Provenance: each value below was estimated by a machine-learned model emulating the named method, and none was calculated or measured. Some random noise has been added.

Density functional theory with ML-predicted r2SCAN+rVV10 puts the interfacial work of separation (both surfaces relaxed, impurity retained by the one that binds it more strongly) for a layer of NiAl(110) on a substrate of C40-type VSi2(11-21) with 0.45 ML of Si sandwiched between them (remark: this method has passed no lab check, and failed one on pairs that react) at 2.10 J/m².
With ML-predicted r2SCAN, the relaxed adhesion energy (work per area to split the interface, minimized over which surface keeps the impurity) for Cr(110) bonded to Na2O(111) (antifluorite structure) with an amount of P equivalent to 0.19 ML in between (remark: not checked against measurements) is about 0.80 J/m2.
The ML-predicted r2SCAN+rVV10 result for the work of separation after relaxation of the Cu(111)/tugarinovite-type MoO2(100) boundary decorated with C at 13.4 atoms per nm² (remark: this method has passed no lab check, and failed one on pairs that react) is 0.9 J/m².
The interfacial work of separation for Tl(0001) in contact with W2C(111) (ζ-Fe2N structure) across an interface containing Cl at 12.2 atoms per nm² (remark: not checked against measurements), according to ML-predicted r2SCAN, is 0.9 J/m².
Result for Pb(111) bonded to Zr-ended 211 MAX-type Zr2SnC(0001) with Cl at a coverage of 0.43 ML in between (remark: this method has passed no lab check, and failed one on pairs that react), ML-predicted r2SCAN+rVV10 level, relaxed separation work: 1.2 J/m².
The predicted relaxed work of separation for Pt(111)/Al2SiO5(101) (andalusite structure) with 4.0 atoms of Ti per square nanometre between film and substrate (remark: not checked against measurements), using ML-predicted r2SCAN, is 1.19 J/m².
The ML-predicted r2SCAN functional places the work of adhesion (energy per area to part the interface into relaxed surfaces, leaving the impurity where the energy is lower) for the Pt(001)/In2O3(0001) (corundum structure) stack with 5.7 F atoms per square nanometre between the layers (remark: not checked against measurements) at about 0.5 J/m2.
ML-predicted r2SCAN work of separation for the La(001)-on-A-type sesquioxide-type La2O3(0001) interface carrying 7.5 atoms of O per square nanometre (remark: not checked against measurements): 1.60 J/m².
With the ML-predicted r2SCAN+rVV10 functional, the relaxed work of separation for a film of Os(0001) on ZrO2-ended cubic perovskite-type BaZrO3(001) with N at a coverage of 0.41 ML at the interface (remark: this method failed a lab check: a work of adhesion's change between two substrates) works out to 0.9 J/m2.
The relaxed separation work (lower of the values for leaving the impurity on the film or on the substrate) that ML-predicted r2SCAN assigns to Na(110) on Ru-ended RuSi(111) (caesium chloride structure) with C at a dose of 6.8e14 cm^-2 where the two meet (remark: not checked against measurements) is 1.2 J/m².
We consider the Sr(111)/N-ended ε-Fe2N-type Ta2N(-12-11) junction incorporating 2.0e14 atoms/cm² of Si (remark: not checked against measurements), for which the ML-predicted r2SCAN interfacial work of separation is 1.6 J/m2.
The ML-predicted r2SCAN+rVV10 value of the relaxed separation energy per unit area for the Sn(100)-on-TaN(10-11) (ε-TaN structure) interface carrying S at an areal density of 6.3 nm^-2 (remark: this method has passed no lab check, and failed one on pairs that react) is 0.69 J/m2.
Evaluating the work of separation for the Ni(111)/TaN-ended ε-TaN-type TaN(11-21) junction incorporating 1.9e14 N atoms per square centimetre (remark: this method has passed no lab check, and failed one on pairs that react) with ML-predicted r2SCAN+rVV10 gives about 3.5 J/m².
[ML-predicted r2SCAN+rVV10] The work of separation (relaxed separated slabs minus the joined interface, per unit area, with the impurity on its preferred side) for the Sn(100)/MoSi-ended Mo3Si(001) (A15 structure) boundary decorated with Cl at a dose of 1.4e15 cm^-2 (remark: this method has passed no lab check, and failed one on pairs that react) is 1.58 J/m².
